# Learned estimates of DFT results for materials that may not exist (not calculations)

With ML-r2SCAN meta-GGA, we obtain for TaAgO3 (space group R-3, No. 148) a bulk modulus K of 109 GPa.

Calculations on aluminum antimonide/aluminum arsenide on InP(001) with ML-HSE06+SOC (remark: this method failed a lab check) yield a conduction-band offset (AlAs minus AlSb) of -0.27 eV.

Calculations on Rh4Bi10Sn5Co2Mg12 (space group I4/mmm, No. 139) with ML-r2SCAN meta-GGA yield an E_form of -0.26 eV atom⁻¹.

With ML-r²SCAN with hybrid band edges, we obtain for amorphous Sn0.6B0.4O1.8 on GaN (remark: a learned potential made the glass; this method failed a lab check) a conduction-band offset (Sn0.6B0.4O1.8 minus GaN) of -0.21 eV.